Within ML-HSE06+SOC, InAs/Al0.5Ga0.5As0.25Sb0.75 on InAs(110) (remark: this method failed a lab check) is found to have a CBO (second layer − the first layer) of 1.11 eV.